Estimates for ideal, clean interfaces

{"formula": "rhombohedral NaHoS2(0001)/tetragonal lead titanate (100) junction", "xc": "ML-estimated r²SCAN+rVV10", "interface separation energy [J/m²]": 0.84}
{"formula": "Pm-3m TiIr3(100) on P6/mmm CoSn(10-10)", "xc": "ML-estimated r²SCAN+rVV10", "interface separation energy [J/m²]": 4.38}
{"formula": "P6/mmm ThNi2(0001) on C2/m Ni3Sn4(001)", "xc": "ML-estimated r²SCAN+rVV10", "interface separation energy [J/m²]": 3.4}
{"formula": "monoclinic hafnium tritelluride (001)/α-Po(100) junction", "xc": "ML-estimated r²SCAN+rVV10", "interface separation energy [J/m²]": 0.53}
{"formula": "orthorhombic calcium titanate (001)/antifluorite magnesium silicide (110) junction", "xc": "ML-estimated r²SCAN+rVV10", "interface separation energy [J/m²]": 1.27}
{"formula": "P-3m1 Sb2Te(0001) on P63/mmc Hf2S(0001)", "xc": "ML-estimated r²SCAN+rVV10", "interface separation energy [J/m²]": 2.05}
{"formula": "Pnnm CuSe2(010) on I-42d SiO2(110)", "xc": "ML-estimated r²SCAN+rVV10", "remark": "this method failed a lab check: work of separation", "interface separation energy [J/m²]": 0.63}
{"formula": "rhombohedral Ti8C5(01-12)/trigonal SrMg2As2(10-11) junction", "xc": "ML-estimated r²SCAN+rVV10", "remark": "this method failed a lab check: work of separation", "interface separation energy [J/m²]": 1.05}
{"formula": "Mg(0001) on MoO3(100) (molybdite structure)", "xc": "ML-estimated r²SCAN+rVV10", "remark": "this method failed a lab check: a work of adhesion's change between two substrates", "work of interfacial separation per unit area [J/m²]": 3.06}
{"formula": "molybdenum(110)/carbon(0001) (graphite type) stack", "xc": "ML-estimated r²SCAN+rVV10", "remark": "this method failed its lab check", "work of interfacial separation per unit area [J/m²]": 0.91}
{"formula": "hexagonal magnesium diboride (10-10)/trigonal cadmium metaarsenate (10-11) junction", "xc": "ML-estimated r²SCAN+rVV10", "remark": "this method failed a lab check: work of separation", "interface separation energy [J/m²]": 2.63}
{"formula": "trigonal tin diselenide (0001)/cubic silicon(100) junction", "xc": "ML-estimated r²SCAN+rVV10", "interface separation energy [J/m²]": 1.68}
{"formula": "hexagonal AuSn(0001)/cubic LuMg(111) junction", "xc": "ML-estimated r²SCAN+rVV10", "interface separation energy [J/m²]": 3.83}
{"formula": "Chevrel-phase Mo3Te4(10-11)/β-TeO3(01-12) junction", "xc": "ML-estimated r²SCAN+rVV10", "remark": "this method failed a lab check: work of separation", "interface separation energy [J/m²]": 1.31}
{"formula": "Im-3m Mo(110) on P4/mmm MnIr(112)", "xc": "ML-estimated r²SCAN+rVV10", "interface separation energy [J/m²]": 4.56}
{"formula": "tetragonal niobium arsenide (001)/hexagonal sodium phosphide (0001) junction", "xc": "ML-estimated r²SCAN+rVV10", "remark": "this method failed a lab check: work of separation", "interface separation energy [J/m²]": 1.25}